Machine-learning estimates, not calculations

Compound; Space group; Case; Method; Result
sphalerite-type CdTe; -; (Te_Cd + P_Te) complex; ML-estimated HSE06; binding energy (Fermi level at the valence band maximum, energy released on pairing) 0.61 eV
wurtzite AlN; P63mc; Na on Al's site next to O on N's site; ML-HSE06; binding energy (Na_Al^- + O_N^+ → (Na_Al–O_N)^0, energy released on pairing) 1.73 eV
monoclinic Ga2O3; -; (Y_Ga + C_O) complex; estimated HSE06; binding energy (neutral defects, energy released on pairing) -0.67 eV
h-BN; P63/mmc; C on B's site next to W on B's site; ML-estimated HSE06; binding energy (C_B^0 + W_B^0 → (C_B–W_B)^0, energy released on pairing) 1.02 eV
alpha-quartz SiO2; P3221; Fe on Si's site next to interstitial C; surrogate HSE06; binding energy (Fe_Si^- + C_i^2- → (Fe_Si–C_i)^3-, energy released on pairing) -0.89 eV
α-CaF2; -; (Co_i + N_F) complex; ML-HSE06; binding energy (N_F^2- + Co_i^+ → (N_F–Co_i)^-, energy released on pairing) 1.98 eV
monoclinic GaInO4Zn; P2/m; (Re_In + Cd_Ga) complex, atomically ordered alloy; ML-predicted HSE06; binding energy (Cd_Ga^- + Re_In^4+ → (Cd_Ga–Re_In)^3+, energy released on pairing) 1.19 eV
β-N4Si3; -; (Na_i + Ta_Si) complex; ML-HSE06; binding energy (neutral defects, energy released on pairing) 2.09 eV
monoclinic HfO2; -; vanadium interstitial paired with In on the Hf site; ML-estimated HSE06; binding energy (In_Hf^- + vanadium_i^0 → (In_Hf–vanadium_i)^-, energy released on pairing) 0.29 eV
corundum (Al2O3); -; (K_i + Be_i) complex; surrogate HSE06; binding energy (Be_i^0 + K_i^+ → (Be_i–K_i)^+, energy released on pairing) 0.51 eV
antiferrodistortive O3SrTi; -; (C_i + La_Sr) complex; surrogate HSE06; binding energy (neutral defects, energy released on pairing) 0.5 eV
2H-MoS2; P63/mmc; vanadium interstitial paired with P on the S site; surrogate HSE06; binding energy (P_S^- + vanadium_i^2+ → (P_S–vanadium_i)^+, energy released on pairing) 1.1 eV
4H-CSi; -; (Co_i + S_C) complex; surrogate HSE06; binding energy (Fermi level at the conduction band minimum, energy released on pairing) 0.83 eV
orthorhombic N2OSi2; Cmc21; (Sn_Si + B_Si) complex; ML-estimated HSE06; binding energy (B_Si^0 + Sn_Si^0 → (B_Si–Sn_Si)^0, energy released on pairing) 0.42 eV
wurtzite ZnO; P63mc; Al on Zn's site next to N on O's site; ML-HSE06; binding energy (Fermi level at the valence band maximum, energy released on pairing) -1.44 eV
bixbyite In2O3; Ia-3; Be on In's site next to C on O's site; ML-HSE06; binding energy (Fermi level at the host's own trapped hole's level, energy released on pairing) 2.47 eV
monoclinic O2Zr; -; (Cu_i + Ga_Zr) complex; ML-estimated HSE06; binding energy (neutral defects, energy released on pairing) 4.77 eV
diamond cubic Si; Fd-3m; interstitial Fe next to interstitial Li; ML-HSE06; binding energy (neutral defects, energy released on pairing) 0.17 eV
zinc-blende SZn; -; (Li_i + V_S) complex; ML-HSE06; binding energy (V_S^0 + Li_i^+ → (V_S–Li_i)^+, energy released on pairing) 0.69 eV
diamond-cubic Ge; Fd-3m; (C_i + Cl_Ge) complex; ML-estimated HSE06; binding energy (Fermi level at the valence band maximum, energy released on pairing) 1.78 eV
2H-Se2W; P63/mmc; (P_Se + Ca_W) complex; ML-predicted HSE06; binding energy (neutral defects, energy released on pairing) 0.76 eV
C-type O3Sc2; -; (Se_O + Mn_Sc) complex; ML-HSE06; binding energy (Mn_Sc^2- + Se_O^0 → (Mn_Sc–Se_O)^2-, energy released on pairing) 0.82 eV
monoclinic HfO4Zr; Pc; (Mn_Zr + Lu_Hf) complex, atomically ordered alloy; ML-estimated HSE06; binding energy (Lu_Hf^- + Mn_Zr^- → (Lu_Hf–Mn_Zr)^2-, energy released on pairing) -0.02 eV
wurtzite GaN; -; (Y_Ga + Re_Ga) complex; estimated HSE06; binding energy (Re_Ga^0 + Y_Ga^0 → (Re_Ga–Y_Ga)^0, energy released on pairing) 0.24 eV
zinc-blende ZnSe; F-43m; N on Se's site next to interstitial F; surrogate HSE06; binding energy (neutral defects, energy released on pairing) 1.47 eV
wurtzite BeO; -; (Sc_Be + C_O) complex; ML-HSE06; binding energy (C_O^2+ + Sc_Be^+ → (C_O–Sc_Be)^3+, energy released on pairing) -0.26 eV
cubic O3Y2; Ia-3; (N_i + P_O) complex; ML-predicted HSE06; binding energy (P_O^+ + N_i^+ → (P_O–N_i)^2+, energy released on pairing) 3.13 eV
anatase O2Ti; -; (Cu_Ti + As_O) complex; ML-HSE06; binding energy (As_O^- + Cu_Ti^3- → (As_O–Cu_Ti)^4-, energy released on pairing) 0.33 eV
rutile GeO2; -; (Al_Ge + Ag_Ge) complex; estimated HSE06; binding energy (Ag_Ge^- + Al_Ge^- → (Ag_Ge–Al_Ge)^2-, energy released on pairing) -0.05 eV
tetragonal O4SiZr; I41/amd; (Be_i + V_Zr) complex; ML-estimated HSE06; binding energy (neutral defects, energy released on pairing) 10.61 eV
zinc-blende AsGa; -; (W_Ga + Ca_Ga) complex; ML-HSE06; binding energy (neutral defects, energy released on pairing) 1.4 eV
cubic C; Fd-3m; (H_i + B_C) complex; ML-predicted HSE06; binding energy (B_C^- + H_i^0 → (B_C–H_i)^-, energy released on pairing) -0.21 eV